Calculated results with some random noise added

At the approximate hybrid DFT (HSE06) level, tantalum at the hafnium position adjacent to lanthanum at the zirconium position in ordered Hf0.5Zr0.5O2 (Pc, monoclinic) (alloy in an ordered configuration) (remark: some electrons of La_Zr–Ta_Hf(-4) may be the host's own; some electrons of Ta_Hf(-3) may be the host's own) shows a pairing energy for (La_Zr–Ta_Hf)⁻⁴ from La_Zr⁻¹ + Ta_Hf⁻³ (isolated defects minus complex) of 0.44 eV.

At the approximate hybrid DFT (HSE06) level, oxygen at the carbon position adjacent to boron at the carbon position in 4H-CSi shows a pairing energy for neutral defects (isolated defects minus complex) of 2.52 eV.

At the approximate hybrid DFT (HSE06) level, P on N's site next to interstitial N in wurtzite GaN (P63mc) shows a pairing energy for (P_N–N_i)⁰ from P_N⁰ + N_i⁰ (isolated defects minus complex) of 0.2 eV.

According to approximate hybrid DFT (HSE06), strontium at the hafnium position adjacent to niobium at the hafnium position in m-HfO2 has a pairing energy for (Nb_Hf–Sr_Hf)⁻¹ from Nb_Hf⁺¹ + Sr_Hf⁻² (isolated defects minus complex) of 0.6 eV.

According to approximate hybrid DFT (HSE06), titanium at the zirconium position adjacent to nitrogen at the oxygen position in monoclinic O2Zr has a pairing energy for (N_O–Ti_Zr)⁻¹ from N_O⁻¹ + Ti_Zr⁰ (isolated defects minus complex) of 0.08 eV.

According to approximate hybrid DFT (HSE06), B on Mg's site next to F on O's site in MgO (Fm-3m) (remark: B_Mg–F_O can rearrange into a lower defect) has a pairing energy for (B_Mg–F_O)⁺² from B_Mg⁺¹ + F_O⁺¹ (isolated defects minus complex) of 0.23 eV.

At the approximate hybrid DFT (HSE06) level, Al on Si's site next to interstitial H in α-quartz SiO2 (P3221) shows a pairing energy for EF at midgap (isolated defects minus complex) of 1.83 eV.

According to approximate hybrid DFT (HSE06), an indium vacancy adjacent to fluorine at the oxygen position in cubic In2O3 has a pairing energy for (F_O–V_In)⁻² from F_O⁺¹ + V_In⁻³ (isolated defects minus complex) of 1.65 eV.

At the approximate hybrid DFT (HSE06) level, an indium vacancy adjacent to lithium at the zinc position in GaInO4Zn (P2/m, monoclinic) (alloy in an ordered configuration) (remark: the host may rearrange around Li_Zn–v_In(-1); Li_Zn–v_In can rearrange into a lower defect) shows a pairing energy for EF at midgap (isolated defects minus complex) of -0.23 eV.

According to approximate hybrid DFT (HSE06), a substitutional selenium atom adjacent to a substitutional aluminum atom in diamond cubic Si (Fd-3m, cubic) has a pairing energy for (Al_Si–Se_Si)⁰ from Al_Si⁻¹ + Se_Si⁺¹ (isolated defects minus complex) of 1.19 eV.

At the approximate hybrid DFT (HSE06) level, tin at the gallium position adjacent to lithium at the gallium position in monoclinic Ga2O3 shows a pairing energy for (Li_Ga–Sn_Ga)⁰ from Li_Ga⁻¹ + Sn_Ga⁺¹ (isolated defects minus complex) of 0.44 eV.

At the approximate hybrid DFT (HSE06) level, fluorine at the oxygen position adjacent to carbon at the oxygen position in corundum (Al2O3) (remark: C_O–F_O(+7) has rearranged away from the named sites; C_O–F_O(+7) may not be converged; C_O(+6) may not be converged) shows a pairing energy for (C_O–F_O)⁺⁷ from C_O⁺⁶ + F_O⁺¹ (isolated defects minus complex) of -2.16 eV.

At the approximate hybrid DFT (HSE06) level, C on As's site next to S on As's site in zinc-blende GaAs (F-43m) shows a pairing energy for EF at the CBM (isolated defects minus complex) of 0.61 eV.

At the approximate hybrid DFT (HSE06) level, oxygen at the nitrogen position adjacent to carbon at the silicon position in beta-N4Si3 (remark: the host may rearrange around O_N(-1)) shows a pairing energy for (C_Si–O_N)⁻² from C_Si⁻¹ + O_N⁻¹ (isolated defects minus complex) of 2.09 eV.

According to approximate hybrid DFT (HSE06), chlorine at the oxygen position adjacent to chlorine at the oxygen position in Cu2O (Pn-3m, cubic) has a pairing energy for neutral defects (isolated defects minus complex) of 1.68 eV.

According to approximate hybrid DFT (HSE06), zinc at the tin position adjacent to tantalum at the tin position in cassiterite (O2Sn) has a pairing energy for (Ta_Sn–Zn_Sn)⁰ from Ta_Sn⁺¹ + Zn_Sn⁻¹ (isolated defects minus complex) of 0.69 eV.

According to approximate hybrid DFT (HSE06), antisite nitrogen on the boron sublattice adjacent to antisite boron on the nitrogen sublattice in hexagonal BN has a pairing energy for (B_N–N_B)⁰ from B_N⁰ + N_B⁰ (isolated defects minus complex) of 7.17 eV.

According to approximate hybrid DFT (HSE06), silicon at the aluminum position adjacent to calcium at the aluminum position in w-AlN has a pairing energy for (Ca_Al–Si_Al)⁺¹ from Ca_Al⁰ + Si_Al⁺¹ (isolated defects minus complex) of 0.42 eV.

According to approximate hybrid DFT (HSE06), a zinc vacancy adjacent to an oxygen vacancy in zincite (OZn) has a pairing energy for (V_O–V_Zn)⁺² from V_O⁺² + V_Zn⁰ (isolated defects minus complex) of 1.11 eV.

According to approximate hybrid DFT (HSE06), the vacancy adjacent to a substitutional nitrogen atom in diamond (C) has a pairing energy for (N_C–V_C)⁰ from N_C⁺¹ + V_C⁻¹ (isolated defects minus complex) of 3.63 eV.

According to approximate hybrid DFT (HSE06), a silicon vacancy adjacent to antimony at the silicon position in zinc-blende Si0.5Ge0.5 (alloy in an ordered configuration) (remark: Sb_Si–v_Si(-1) can rearrange into a lower defect; Sb_Si–v_Si can rearrange into a lower defect) has a pairing energy for EF at midgap (isolated defects minus complex) of 0.3 eV.

At the approximate hybrid DFT (HSE06) level, zirconium at the lanthanum position adjacent to aluminum at the lanthanum position in hexagonal La2O3 (remark: a level of Zr_La(0) may be missing) shows a pairing energy for neutral defects (isolated defects minus complex) of 0.01 eV.

According to approximate hybrid DFT (HSE06), nitrogen at the phosphorus position adjacent to magnesium at the gallium position in zinc-blende GaP (F-43m, cubic) has a pairing energy for EF at the VBM (isolated defects minus complex) of 0.63 eV.

According to approximate hybrid DFT (HSE06), an oxygen vacancy adjacent to indium at the tin position in α-OSn (P4/nmm, tetragonal) has a pairing energy for EF at midgap (isolated defects minus complex) of 0.39 eV.